formula  space group  case  method  remark  result
CaZr(AlO3)2  R-3, no. 148  -  ML-DFT-r2SCAN  without LO-TO splitting  highest zone-center phonon 759 cm-1
Mn3B  P42/n  (110) surface  ML-DFT-r2SCAN  -  work function 4.04 eV
non-crystalline B0.77Si0.2Sn0.03O1.615  -  -  ML-r2SCAN+rVV10  a learned potential made the glass  formation energy -2.60 eV/atom
La32N31S  Pm-3m, no. 221  (111)-oriented surface  ML-DFT-r2SCAN  -  work function 2.34 eV
Cs2Ag2GeSe4  Fddd, no. 70  Vac(Ag)^×, Ag-rich  ML-DFT-r2SCAN  -  formation energy 1.05 eV
bcc Mo  -  dilute Cu solute  ML-DFT-r2SCAN  -  heat of solution from its element 1.12 eV
crystalline CuBa on amorphous HfO2 with 4.5 O/nm² between them  -  -  ML-DFT-r2SCAN  a learned potential made the glass; this method failed a lab check  effective work function 3.44 eV
PdZn on SiGe(001)  -  -  ML-DFT-r2SCAN  -  interface energy 0.72 J/m²
cubic Laves phase YRh2(100) deposited on cubic Ge(111), lattice match 3  -  -  ML-r2SCAN+rVV10  this method failed a lab check  work of separation 3.02 J/m²
(Ra,Po)Ox-inserted amorphous SiO2/HfO2 (inserted cations: 75% Ra, 25% Po)  -  -  ML-DFT-r2SCAN  a learned potential made the glass; this method failed a lab check; the HfO2 is largely crystalline  threshold shift -1.387 V
amorphous SiO2–crystalline HfTiN2 interface  -  -  ML-DFT-r2SCAN  a learned potential made the glass  unrelaxed work of separation 1.22 J/m²
non-crystalline Sn0.87Si0.1Ge0.03O2  -  -  ML-r2SCAN with HSE06's shift  a learned potential made the glass; this method failed a lab check  predicted Tauc gap 2.40 eV